Estimated by a model fitted to DFT

4H-SiC [P63mc], B on Si's site next to interstitial N by ML-DFT-HSE06 (remark: shallow levels aren't counted) -> charge-state transition level (2−/−) referenced to the VBM 2.83 eV
polar orthorhombic HfO<sub>2</sub> [Pca2<sub>1</sub>, orthorhombic], Mo-Ti pair (Mo<sub>Hf</sub>–Ti<sub>Hf</sub>) by ML-estimated DFT-HSE06 (remark: shallow levels aren't counted) -> charge-state transition level (+/2+) referenced to the VBM 2.82 eV
beta-Ga<sub>2</sub>O<sub>3</sub> [C2/m, monoclinic], Mo-O pair (Mo<sub>Ga</sub>–O<sub>i</sub>) by surrogate DFT-HSE06 (remark: shallow levels aren't counted) -> charge-state transition level (2+/3+) referenced to the VBM 1.15 eV
cubic diamond (C), Si-Mn pair (Si<sub>C</sub>–Mn<sub>i</sub>) by surrogate DFT-HSE06 (remark: shallow levels aren't counted) -> charge-state transition level (−/0) referenced to the VBM 4.76 eV
BN [F-43m], P on B's site next to interstitial C by estimated DFT-HSE06 (remark: shallow levels aren't counted) -> charge-state transition level (−/0) referenced to the VBM 5.12 eV
wurtzite AlN [P6<sub>3</sub>mc, hexagonal], As-P pair (As<sub>Al</sub>–P<sub>N</sub>) by ML-estimated DFT-HSE06 (remark: shallow levels aren't counted) -> charge-state transition level (0/+) referenced to the VBM 3.13 eV
diamond cubic Si [Fd-3m], Ag on Si's site next to Mg on Si's site by ML-estimated DFT-HSE06 (remark: shallow levels aren't counted) -> charge-state transition level (0/+) referenced to the VBM 0.14 eV
orthorhombic Si<sub>2</sub>N<sub>2</sub>O [Cmc2<sub>1</sub>, orthorhombic], C-Sr pair (C<sub>Si</sub>–Sr<sub>Si</sub>) by ML-estimated DFT-HSE06 (remark: shallow levels aren't counted) -> charge-state transition level (−/0) referenced to the VBM 1.93 eV
monoclinic ZrO2 [P21/c], Ca on Zr's site next to W on Zr's site by surrogate DFT-HSE06 (remark: shallow levels aren't counted) -> charge-state transition level (−/0) referenced to the VBM 3.4 eV
bixbyite In2O3 [Ia-3], C on In's site next to S on O's site by ML-predicted DFT-HSE06 (remark: shallow levels aren't counted) -> charge-state transition level (5+/7+) referenced to the VBM 0.35 eV
zircon-type ZrSiO<sub>4</sub>, Sb-Ti pair (Sb<sub>Si</sub>–Ti<sub>Si</sub>) by ML-DFT-HSE06 (remark: shallow levels aren't counted) -> charge-state transition level (−/+) referenced to the VBM 4.64 eV
wurtzite GaN, Si-vacancy pair (Si<sub>Ga</sub>–V<sub>N</sub>) by ML-DFT-HSE06 (remark: shallow levels aren't counted) -> charge-state transition level (+/2+) referenced to the VBM 2.43 eV